In place of calculations or measurements, all entries below give a machine-learned model's estimate of what the named method would yield. Some random noise has been added.

Turning to Cu(111) bonded to zircon-type HfSiO4(100) with 5.1e14 atoms/cm² of C in between (remark: this method failed a lab check: a work of adhesion's change between two substrates), the ML-predicted r2SCAN+rVV10 relaxed work of separation (cost per unit area of detaching the film, with the impurity on the more favourable face) amounts to about 0.4 J/m².
With exchange and correlation described by ML-predicted r2SCAN, the best-site segregation energy (interface minus semiconductor interior) for S on a host lattice site sitting between the LaGe film and the Si(111) surface (remark: an idealized interface) is -4.02 eV.
For an interstitial Fe atom attached to a vacancy with three Be on neighbouring lattice sites in Si (Fd-3m), we find the ML-predicted HSE06 interstitial binding energy (relative to the existing neutral cluster and a distant neutral interstitial, positive if bound) to be about 2.16 eV.
For P on the Ge sublattice and a single vanadium interstitial side by side in germanium, we find the ML-predicted HSE06 neutral-pair binding energy to be 0.9 eV.
If you need the energy of segregation (dopant at the optimal interface site minus dopant in the semiconductor) for Ni at an interstitial site sitting between the Y5Ge3 film and the Si(111) surface (remark: an idealized interface), ML-predicted r2SCAN gives -1.24 eV.
With ML-predicted r2SCAN, the relaxed work of separation (cost per unit area of detaching the film, with the impurity on the more favourable face) for the interface between Pt(001) and Pd-ended PdCoO2(0001) (delafossite structure) containing O at an areal density of 13.4 nm^-2 (remark: not checked against measurements) is 2.8 J/m².
At the ML-predicted r2SCAN level, the bulk-to-interface transfer energy (dopant energy at the best interface site minus that in the semiconductor) for an interface between ZrPt3 and Si(111) containing a single Pt interstitial (remark: an idealized interface) is -2.5 eV.
With the ML-predicted r2SCAN functional, the work of separation for wurtzite-type ZnO(10-10) coated with Pd(111), with 13.9 Mn atoms per square nanometre at the boundary (remark: not checked against measurements) works out to 2.5 J/m2.
Based on ML-predicted r2SCAN, the relaxed work of adhesion for RuAl(110) on MgAl2O4(001) (spinel structure) with an amount of F equivalent to 0.55 ML trapped beneath the film (remark: not checked against measurements) is estimated at 0.39 J/m².
Note that the ML-predicted r2SCAN best-site segregation energy (interface minus semiconductor interior) for Ge on the Si sublattice at the Cu3Se2 (relaxed from COD 9009856)/Si(001) interface (remark: an idealized interface) is 0.47 eV.
For a system consisting of Bi on a host lattice site at the buried interface of YIn (relaxed from COD 1539397)-covered Si(111) (remark: an idealized interface), the ML-predicted r2SCAN solute segregation energy (energy with the dopant at its preferred interface site less that with it in the semiconductor) is -2.1 eV.
Density functional theory with ML-predicted HSE06 puts the neutral-interstitial binding energy for Cl at an interstitial site bound to a monovacancy with four Sb substituted in its first shell in Ge at 1.21 eV.
In the ML-predicted r2SCAN description of In occupying one Si site at the interface between NbCr2 and Si(111) (remark: an idealized interface), the segregation energy (dopant energy at the best interface site minus that inside the semiconductor) is about -1.1 eV.
As for the Na-on-Ti substitution immediately neighbouring Bi occupying one O site in rutile TiO2, the complex binding energy (sum of the two neutral formation energies minus that of the neutral pair) with ML-predicted HSE06 comes out at 5.4 eV.
For the solute segregation energy (energy with the dopant at its preferred interface site less that with it in the semiconductor) of the Ni_i defect at the interface between ScSi and Si(111) (remark: an idealized interface), ML-predicted r2SCAN yields -1.2 eV.
The entry for an extra Au atom between lattice sites located at the Ge(110)/Zr3Si2 boundary (remark: an idealized interface) records the ML-predicted r2SCAN dopant segregation energy (best interface site relative to the semiconductor interior, negative if the interface is preferred) as about -2.3 eV.
Question: For Ge (Fd-3m) containing an interstitial Zn atom attached to a vacancy whose nearest neighbours include two Sn, what is the interstitial trapping energy (energy before capture minus energy after, neutral charge states throughout) in ML-predicted HSE06? Answer: 3.6 eV.
